Formula & Space group & Functional & Remark & Result \\
\hline
Pm-3m MgAu(100) on Fm-3m Li2O(111), fit 2 & - & ML-r²SCAN+rVV10 with HSE06 band edges & this method failed a lab check & n-SBH 4.01 eV \\
CdZnTe₂(100) [P4̄m2] [zincblende (110)]/HfO₂(001) [P4₂/nmc] & - & ML-r²SCAN+rVV10 with HSE06 band edges & - & barrier height for holes going from the film to the substrate 3.59 eV \\
C₁₅H₁₇NO₄ & P1̄ & ML-r2SCAN & - & electronic contribution to the dielectric constant from r2SCAN 2.85 \\
CH6F6N3P & R-3m & ML-DD-r²SCANH with spin-orbit coupling & - & predicted energy gap 10.31 eV \\